Approximate values from a learned model for known or invented materials (not calculations)

Compound; Theory; Result
As(0001)/ML GeSe junction; ML-r2SCAN+rVV10; work per unit area to rigidly separate the interface 0.36 J/m²
V3Pd/Ge(111) stack; ML-r2SCAN; interface energy E_int 0.33 J/m²